Values estimated by a neural network for known or invented materials (not simulated directly)

A neutral O vacancy in Ag$_2$SbO$_4$ in P2/m, No. 10 (oxygen-rich environment) was studied in ML-r²SCAN, where its defect formation energy equals 1.4 eV.
Within ML-r²SCAN, a neutral O vacancy in SmLi$_7$O$_5$ in P3, No. 143 (oxygen-rich environment) is found to have a defect formation energy of 7.0 eV.
A neutral As vacancy in Ti$_2$AcAs$_4$ in Pnma, No. 62 (arsenic-rich environment) was studied in ML-r²SCAN, where its defect formation energy equals 1.6 eV.
A neutral S vacancy in Y$_3$P$_2$S in Immm, No. 71 (sulfur-rich environment) was studied in ML-r2SCAN+rVV10, where its defect formation energy equals 5.1 eV.
Within ML-r2SCAN+U, a neutral vanadium vacancy in VAs$_2$O$_7$ in P2$_1$, No. 4 (vanadium-rich environment) is found to have a defect formation energy of 11.6 eV.
A neutral N vacancy in Nb$_5$Sc$_3$B$_3$N$_5$ in I4/mmm, No. 139 (nitrogen-rich environment) was studied in ML-r²SCAN, where its defect formation energy equals 3.1 eV.
Within ML-r²SCAN, a neutral Al vacancy in Be2AlCN in P63cm (Al-rich) is found to have a defect formation energy of 5.5 eV.
A neutral O vacancy in NbLuSr$_2$O$_6$ in Fm$\bar{3}$m, No. 225 (oxygen-rich environment) was studied in ML-HSE06, where its defect formation energy equals 6.5 eV.
Within ML-r2SCAN+rVV10, a neutral S vacancy in Cu$_2$SrS$_2$ in P$\bar{3}$m1, No. 164 (sulfur-rich environment) is found to have a defect formation energy of 3.6 eV.
Within ML-r²SCAN, a neutral vanadium vacancy in Fe$_2$V$_2$ScZr in P1, No. 1 (vanadium-rich environment) is found to have a defect formation energy of 2.0 eV.
Within ML-r²SCAN, a neutral Mo vacancy in ordered Sr$_{0.5}$Ca$_{1.5}$Al$_3$MoO$_{12}$ in C2/m, No. 12 (molybdenum-rich environment) is found to have a defect formation energy of 12.7 eV.
A neutral La vacancy in Pd$_3$YLa in Cmcm, No. 63 (lanthanum-rich environment) was studied in ML-r²SCAN, where its defect formation energy equals 3.8 eV.
Within ML-r²SCAN, a neutral N vacancy in IrTi$_{10}$Sc$_2$N$_9$ in I4/mmm, No. 139 (nitrogen-rich environment) is found to have a defect formation energy of 2.9 eV.
Within ML-r²SCAN, a neutral N vacancy in Sc$_5$B$_4$N$_2$H$_2$ in R$\bar{3}$m, No. 166 (nitrogen-rich environment) is found to have a defect formation energy of 4.4 eV.
Within ML-r²SCAN, a neutral Al vacancy in Al$_{18}$Cu$_2$Cd$_3$ in Fd$\bar{3}$m, No. 227 (aluminum-rich environment) is found to have a defect formation energy of 0.2 eV.
Within ML-r²SCAN, a neutral Ga vacancy in Pt$_4$Ga$_8$Zn$_{15}$Li$_5$ in R$\bar{3}$m, No. 166 (gallium-rich environment) is found to have a defect formation energy of 0.5 eV.
A neutral Ag vacancy in Rb2AgNiBiCu4 in I-4m2 (Ag-rich) was studied in ML-r2SCAN+rVV10, where its defect formation energy equals 0.6 eV.
Within ML-r²SCAN, a neutral S vacancy in YBS$_3$ in P2$_1$/c, No. 14 (sulfur-rich environment) is found to have a defect formation energy of 3.1 eV.
Within ML-r²SCAN, a neutral Pt vacancy in Ba2CaPt3O6 in C2/c (Pt-rich) is found to have a defect formation energy of 1.0 eV.
Within ML-r2SCAN+rVV10, a neutral Te vacancy in TbKTe$_4$ in P4/nbm, No. 125 (tellurium-rich environment) is found to have a defect formation energy of 1.1 eV.
A neutral Ca vacancy in SnCa$_2$S$_4$ in P2$_1$/m, No. 11 (calcium-rich environment) was studied in ML-r²SCAN, where its defect formation energy equals 6.6 eV.
Within ML-r²SCAN, a neutral N vacancy in Ba10Ca5Cr3N15 in Pbcm (N-rich) is found to have a defect formation energy of 2.0 eV.
Within ML-r2SCAN+rVV10, a neutral Li vacancy in PaLiNa$_2$S$_4$ in P2/m, No. 10 (lithium-rich environment) is found to have a defect formation energy of 3.8 eV.
Within ML-r2SCAN+rVV10, a neutral Zn vacancy in ZnSc$_2$Se$_4$ in Fd$\bar{3}$m, No. 227 (zinc-rich environment) is found to have a defect formation energy of 3.2 eV.